# Output of a DFT surrogate for real and hypothetical materials

[ML-r2SCAN+rVV10] glassy Hf-Y-O-N (cation ratio Hf:Y = 93:7, N/(N+O) = 0.5) (remark: a learned potential made the glass): energy of formation ΔEf = -2.7 eV per atom
[ML-r2SCAN+rVV10] amorphous Nb52Hf21Si14Ta13 oxide (remark: a learned potential made the glass): energy of formation ΔEf = -3.0 eV per atom
[ML-r2SCAN+rVV10] amorphous La41Si32Ni27 oxynitride with 27% N (remark: a learned potential made the glass): energy of formation ΔEf = -2.6 eV per atom
[ML-r2SCAN+rVV10] melt-quenched amorphous Ga–Y (57 at.% Ga and 43 at.% Y, density 1.357 g/cm³) (remark: a learned potential made the glass): energy of formation ΔEf = -0.4 eV per atom
[ML-r2SCAN+rVV10] glassy AlLaHfZrOx (Al:La:Hf:Zr = 43:33:14:10) (remark: a learned potential made the glass): energy of formation ΔEf = -3.6 eV per atom
[ML-r2SCAN meta-GGA] amorphous Mo59Ni10Ti17Co14 (remark: a learned potential made the glass): energy of formation ΔEf = 0.2 eV per atom
[ML-r2SCAN+rVV10] amorphous Si40Ca39La21 oxide (remark: a learned potential made the glass): energy of formation ΔEf = -3.4 eV per atom
[ML-r2SCAN+rVV10] glassy Ta–Te–Se (13 at.% Ta, 40 at.% Te and 47 at.% Se) (remark: a learned potential made the glass): energy of formation ΔEf = -0.2 eV per atom
[ML-r2SCAN+rVV10] glassy titanium zirconium lanthanum tungsten oxide (Zr/(Ti+Zr+La+W) = 0.08, La/(Ti+Zr+La+W) = 0.03, W/(Ti+Zr+La+W) = 0.03) (remark: a learned potential made the glass): energy of formation ΔEf = -3.3 eV per atom
[ML-r2SCAN+rVV10] glassy SiAlYOx (Si:Al:Y = 36:33:31) (remark: a learned potential made the glass): energy of formation ΔEf = -3.3 eV per atom
[ML-r2SCAN+rVV10] glassy Sn–As–Te (4 at.% Sn, 37 at.% As and 59 at.% Te) (remark: a learned potential made the glass): energy of formation ΔEf = 0.1 eV per atom
[ML-r2SCAN+rVV10] glassy Si:H (6 at.% H, density 2.272 g/cm³) (remark: a learned potential made the glass): energy of formation ΔEf = 0.3 eV per atom